# Approximate values from a learned model (not simulated directly)

H1 Na1 S3 (P21, No. 4) by ML-r2SCAN+rVV10 → B0 16.2 GPa
Al1 As1 C1 Na2 O7 (P21/m, No. 11) by ML-r2SCAN → electron effective mass m* 0.60 m_e
NaTa0.75Nb0.25O3–Sr0.5Ca0.5Hf0.25Sn0.75O3 heterointerface on a (001) BiGa0.75Sc0.25O3 substrate by an ML model of a dielectric-dependent hybrid + SOC (remark: this method failed a lab check) → valence-band offset (first layer minus the second layer) 0.45 eV
aluminum containing dissolved sulfur at 500 kelvin by ML-r2SCAN → grain boundary segregation free energy -1.07 eV
GaGeSe8 glass by ML-r2SCAN+D3 (remark: a learned potential made the glass) → formation energy E_f -0.15 eV per atom
amorphous B26Mo56Zr13N5 by ML-r2SCAN (remark: a learned potential made the glass) → density 8.32 g/cm3
C20H18O2 (P-1, No. 2), paired H-on-O and O-on-H antisites, charge: 0 by ML-r2SCAN+rVV10 → ΔE for site exchange of a nearby atom pair 1.67 eV
Mo1 O12 P3 Ti1 Zn1 (R3c, No. 161) by ML-r2SCAN+U → electron effective mass m* 21.3 m_e
film of V3Ti on a-Al2O3 by ML-r2SCAN (remark: a learned potential made the glass; this method failed a lab check) → gate electrode EWF 3.76 eV
Al1 Mo1 (010) (Cmmm, No. 65) by an ML model of the study of adsorption in HSE06+D4 (starting from r2SCAN's structures) → ΔE_ads of C (HSE06-D4) 2.03 eV
Ru1 Y1 Zn3 (Pm-3n, No. 223) by ML-r2SCAN → B0 108 GPa
Al6ZnCu4Se10O2 (P21/c) by ML-HSE06 (remark: without LO-TO splitting) → highest optical phonon frequency at Γ 717 cm-1